These calculated values have been blurred a little, so none is exact.

For reference, the approximate r2SCAN+rVV10 with HSE06 band edges conduction band offset (MgO relative to CdTe) for Fm-3m MgO (100) on F-43m CdTe (100) is 3.69 eV.
The approximate r2SCAN metastable (2-/3-) triple acceptor level above the valence band for the Ba<sub>Hf</sub>–In<sub>Hf</sub> center in m-hafnium(IV) oxide is about 1.45 eV.
The entry for the Ga-doped a-Ti<sub>0.50</sub>Si<sub>0.50</sub>/Si contact (sample 9, dopant on Si site 5 in the film, coordination 7 Ti + 1 Si) records the approximate r2SCAN (VASP, relaxed) segregation energy E<sub>seg</sub> from the bulk as -0.72 eV.
Next is the Be<sub>Al</sub>–V<sub>Al</sub> center in zinc-blende aluminium arsenide (F-43m) (remark: Be_Al–v_Al can rearrange into a lower defect), where approximate HSE06 puts the metastable (-/2-) double acceptor level above the valence band at about 0.79 eV.
For beryllium substituted for aluminum or gallium at the interface between AlN and the GaN(0001) substrate (areal density 2.85 × 10¹⁴ cm⁻²), approximate r2SCAN gives the segregation energy from bulk AlN as about -0.43 eV.
Our approximate r2SCAN estimate of the segregation energy from bulk In<sub>0.5</sub>Ga<sub>0.5</sub>As for F_i at the In<sub>0.5</sub>Ga<sub>0.5</sub>As/InP(001) heterointerface (areal density 1.43 × 10¹⁴ cm⁻²) is -0.18 eV.
With exchange and correlation described by approximate r2SCAN, the segregation energy from bulk GaAs for H as an interstitial at the interface of In0.25Ga0.75As on GaAs(001) (1.56×10¹⁴ per cm²) is about -0.16 eV.
For reference, the approximate HSE06 binding energy E<sub>b</sub> for Be<sub>B</sub><sup>-</sup> + Be<sub>B</sub><sup>-</sup> + 2 h⁺ ⇌ (Be<sub>B</sub>–Be<sub>B</sub>)<sup>0</sup> (> 0 is attractive) for Be on B's site next to Be on B's site in BN (F-43m) (remark: a level of Be_B–Be_B(0) may be missing) is 1.02 eV.
According to approximate HSE06, the metastable (5-/6-) transition level below the conduction band for the C<sub>Si</sub>–O<sub>N</sub> center in β-trisilicon tetranitride equals -0.30 eV.
Density functional theory with approximate HSE06 + spin-orbit coupling puts the segregation energy E<sub>seg</sub> from the bulk for the In-for-Si substitution at plane 4, site 1 (4-fold coordinated by Si) in a-Mo<sub>0.33</sub>Si<sub>0.67</sub>-on-Si contact sample 2 at about -0.62 eV.
The predicted conduction band offset (Ge relative to GaAs<sub>0.8125</sub>Sb<sub>0.1875</sub>) for GaSb<sub>0.1875</sub>As<sub>0.8125</sub>/Ge on a (110) Ge substrate (remark: this method failed a lab check: barrier for electrons), using approximate HSE06 + spin-orbit coupling, is 0.06 eV.
We consider I4<sub>1</sub>/amd Mo<sub>2</sub>N (001) on top of Fm-3m HfO<sub>2</sub> (111) (remark: this method failed a lab check: a barrier's change between two metals on one substrate), for which the approximate r2SCAN+rVV10 with HSE06 band edges Schottky barrier Φ<sub>n</sub> is 1.32 eV.
With the approximate r2SCAN functional, the E(d = 4.77 Å) − E(nearest pair) for q = +1 (lowest found) for the F<sub>O</sub>–Ti<sub>Hf</sub> center in ordered Hf<sub>0.5</sub>Zr<sub>0.5</sub>O<sub>2</sub> (Pc, ordered alloy) works out to about 0.14 eV.
